Estimates, from a fitted model

# ML-estimated static dielectric constant ε(0); ML-estimated volume per atom [Å³]; ML-estimated modulus of elasticity [GPa]; ML-estimated Debye temperature [K]
Ba2YbNb0.25Ta0.75Ce0.018O6.036: 32 14.77 186 385
HgLi2Ta2O7: 33 11.62 153 362
Cd1 H2 (Fm-3m, No. 225): 15 12.05 39.9 248
C2/m La2Ti2GeO9: 32 12.58 165 457
Cd0.82Mg0.18O: 17 12.42 141 378
HfAl2Li2O6: 12 10.24 207 599
B1 K2 Li1 Te3: 8 33.2 16.8 139
O8 Se3 Zn2: 11 13.90 51 283
Zn4Nd0.98Pr0.02Sm3O10: 19 13.19 159 406
ZnP2S6: 7.3 23.3 23.0 210
Cu1 Gd2 H4 O12 Te2: 10 11.15 103 377
Br2 S1 Sr2: 7.7 31.4 41.5 213
Na1.32Ag0.68TeO4: 10 13.40 74 323
Ca2 Cr1 Ni1 O6: 15 11.35 144 496
Ba2Mg0.9Zn0.1WO6: 19 13.33 195 411
Er2 O13 Se5: 12 14.67 55 269
Cu2S3O8: 5.7 13.37 37.3 285
Ca2CrClO6: 7.2 15.17 53 342
Ce1 Nb1 O6 Ti1: 38 12.79 157 450
Yb0.98Sc1.02Si2O7: 10 12.03 200 560
B2 Ba1 Eu2 Mn1 O8: 13 12.42 126 379
CsNd0.8Bi0.2Nb2O7: 65 15.39 123 349
Ca1 O4 Pb1 Si1 (Pna2_1, No. 33): 20 14.29 98 361
Cl1 N1 O3: 4.3 15.81 14.6 193
Ga1 Sm1 Te4 Zn1: 15 30.5 46.8 188
Ba3 Nd1 O12 V3: 12 15.88 81 324
Zn0.2Cd2.8P2: 20 22.9 64 228
Ca3 Mg1 S4: 11 21.8 102 441
La2 O14 S1 Te4: 15 15.26 61 269
O15 Pt2 Te4 Y2: 14 13.66 114 327
HoInO3: 12 13.90 173 407
Ca1 O9 Ti4: 36 11.18 198 611